Values estimated by a neural network (not simulated directly):

Q: What does ML-DFT (r2SCAN) give for BaSi on AlGaN2(000-1)?
A: The interface energy is 1.12 J/m².

Task: estimate the ML-DFT (r2SCAN) result for Ta3B4 on 6H-SiC(0001).
Answer: interface energy 2.17 J/m²

Task: estimate the ML-DFT (r2SCAN) result for Ni3B on BP(110).
Answer: interface energy 1.63 J/m²

Task: estimate the ML-DFT (r2SCAN) result for an ErBi/GaSb(001) Schottky junction.
Answer: interface energy 0.21 J/m²

Q: What does ML-DFT (r2SCAN) give for ZrGa2 on InAs(001)?
A: The interface energy is 0.53 J/m².

Task: estimate the ML-DFT (r2SCAN) result for a ZrC/Si(001) Schottky junction, with Ba segregation.
Answer: interface energy 0.88 J/m²

Q: What does ML-DFT (r2SCAN) give for a Ni3B/F-terminated diamond(111) Schottky junction?
A: The interface energy is -3.21 J/m².

Task: estimate the ML-DFT (r2SCAN) result for a VP4/Si(001) Schottky junction, with Te segregation.
Answer: interface energy 1.09 J/m²

Q: What does ML-DFT (r2SCAN) give for a Zr2Si/GaN(10-10) Schottky junction?
A: The interface energy is 0.06 J/m².

Q: What does ML-DFT (r2SCAN) give for a Ti/SiGe(110) Schottky junction?
A: The interface energy is -1.27 J/m².

Task: estimate the ML-DFT (r2SCAN) result for Co2Si on Si(110), with segregated B.
Answer: interface energy 0.68 J/m²

Task: estimate the ML-DFT (r2SCAN) result for a CoSi/β-Ga2O3(100) Schottky junction.
Answer: interface energy 1.67 J/m²

Task: estimate the ML-DFT (r2SCAN) result for an YCu2/ZnS(110) Schottky junction.
Answer: interface energy -1.36 J/m²

Q: What does ML-DFT (r2SCAN) give for Sc3CoC4 on InP(001)?
A: The interface energy is -0.43 J/m².

Q: What does ML-DFT (r2SCAN) give for a Ru2Si/AlAs(001) Schottky junction?
A: The interface energy is 1.13 J/m².

Task: estimate the ML-DFT (r2SCAN) result for ScNiSi on CdS(0001).
Answer: interface energy -0.81 J/m²